{"compound": "amorphous 46.2WO3–18.3Al2O3–35.5HfO2 (mol%)", "method": "ML-r2SCAN with HSE06's shift", "remark": "a learned potential made the glass; this method failed a lab check", "predicted Tauc gap [eV]": 4.25}
{"compound": "MoBGa3", "space_group": "R-3c", "method": "ML-r2SCAN+U", "remark": "without LO-TO splitting", "highest-frequency Γ mode without LO–TO splitting [1/cm]": 646}
{"compound": "Fm-3m BaS(100) on I41/a ZrGeO4(001)", "method": "ML-r2SCAN+rVV10", "remark": "this method failed a lab check", "work of separation W_sep [J/m²]": 0.63}
{"compound": "LaLu0.5Sc0.5O3/BaTiO3 heterostructure, coherently strained to (001)-oriented LaScO3", "method": "an ML model of a dielectric-dependent hybrid + spin-orbit coupling", "remark": "this method failed a lab check", "band offset CBM(BaTiO3) − CBM(LaSc0.5Lu0.5O3) [eV]": -3.20}
{"compound": "In2O(PO4)", "space_group": "P-1", "system": "Cl on O's site, in the growth that favours it most", "method": "ML-r2SCAN with HSE06 band edges", "remark": "further charges may be stable", "formation energy for EF in the middle of the band gap [eV]": 1.06}
{"compound": "amorphous Sb12La8Se57Te23", "method": "ML-r2SCAN+rVV10", "remark": "a learned potential made the glass", "density [g/cm³]": 5.24}
{"compound": "B3AsO6", "space_group": "R3", "system": "As-on-B antisite defect", "method": "ML-DD-RSH-CAM", "remark": "further charges may be stable", "acceptor ionization energy (0/-1) [eV]": 5.93}
{"compound": "YZr5N8", "space_group": "I-4", "method": "ML-r2SCAN", "predicted bandgap energy [eV]": 0.00}
{"compound": "amorphous Co89Si11 alloy (ρ = 2.855 g/cm³)", "method": "ML-r2SCAN+rVV10", "remark": "a learned potential made the glass", "modulus of elasticity in tension [GPa]": 248}
{"compound": "Ra2SnO4", "space_group": "P21/c", "system": "S on O's site", "method": "ML-HSE06", "remark": "further charges may be stable", "(+1/0) level relative to the valence band maximum [eV]": 1.18}
{"compound": "Ba3Pb2O7", "space_group": "P42/mnm", "method": "ML-r2SCAN", "modulus of elasticity in shear [GPa]": 44.8}
{"compound": "InSi2Au", "space_group": "I-42d", "system": "(102) face", "method": "ML-r2SCAN+rVV10", "surface energy σ [J/m²]": 0.87}
{"compound": "amorphous 72.6SiO2–27.4Al2O3 (mol%)", "method": "ML-r2SCAN", "remark": "a learned potential made the glass", "ΔE_form [eV atom⁻¹]": -2.97}
{"compound": "langasite-type La3Zn3Ge2SbO14", "system": "(10-10) face, from the bulk band edges", "method": "ML-r2SCAN", "ionization potential [eV]": 6.73}
{"compound": "In0.9375Al0.0625As0.9375Sb0.0625/In0.125Al0.5Ga0.375As0.25Sb0.75 on InAs0.5625Sb0.4375(001)", "method": "ML-HSE06 + spin-orbit coupling", "remark": "this method failed a lab check", "band offset CBM(In0.125Al0.5Ga0.375As0.25Sb0.75) − CBM(In0.9375Al0.0625As0.9375Sb0.0625) [eV]": 0.94}
{"compound": "BiCoSe", "space_group": "P213", "system": "F on Se's site", "method": "ML-HSE06", "remark": "further charges may be stable", "(+1/0) level relative to the valence band maximum [eV]": 0.71}